Q: What does ML-r2SCAN+rVV10 give for tetragonal BeF8In4O4Zn (P42/mnm, No. 136)?
A: The shear modulus is 50 GPa.

Q: What does ML-DFT-r2SCAN give for orthorhombic Ge2La3Si2Zn4 (Immm, No. 71)?
A: The shear modulus is 58 GPa.

Q: What does ML-DFT-r2SCAN give for tetragonal Be8C5Ge (P-4m2, No. 115)?
A: The shear modulus is 210 GPa.

Task: estimate the ML-DFT-r2SCAN result for CaHfY2N4 (Amm2).
Answer: shear modulus 113 GPa

Q: What does ML-DFT-r2SCAN give for hexagonal C8Y (P6/mmm, No. 191)?
A: The shear modulus is 124 GPa.

Task: estimate the ML-DFT-r2SCAN result for tetragonal As5Nb4Rh5 (I-4, No. 82).
Answer: shear modulus 60 GPa

Task: estimate the ML-r2SCAN+rVV10 result for monoclinic lanthanum sesquichloride (C2/m, No. 12).
Answer: shear modulus 17.2 GPa

Task: estimate the ML-r2SCAN+U+rVV10 result for monoclinic Cu8O24ScSr15 (C2, No. 5).
Answer: shear modulus 61 GPa

Task: estimate the ML-DFT-r2SCAN result for hexagonal BeInLa3S7 (P63, No. 173).
Answer: shear modulus 29.4 GPa

Q: What does ML-DFT-r2SCAN give for YZrRh2 (Pmma)?
A: The shear modulus is 38.9 GPa.

Task: estimate the ML-r2SCAN+U result for monoclinic BCo3O7PbY (C2/c, No. 15).
Answer: shear modulus 36.8 GPa

Q: What does ML-DFT-r2SCAN give for orthorhombic Ga11HfLa3O15 (Imm2, No. 44)?
A: The shear modulus is 50 GPa.

Task: estimate the ML-DFT-r2SCAN result for monoclinic FeMn4RhZn2Zr4 (C2/m, No. 12).
Answer: shear modulus 68 GPa

Task: estimate the ML-DFT-r2SCAN result for Y2Sc4Ge15Ru3Au6 (Ibam).
Answer: shear modulus 53 GPa

Task: estimate the ML-DFT-r2SCAN result for cubic AgAsO3 (Fd-3m, No. 227).
Answer: shear modulus 79 GPa

Q: What does ML-DFT-r2SCAN give for tetragonal CaCuRhSb2 (P4/nmm, No. 129)?
A: The shear modulus is 23.6 GPa.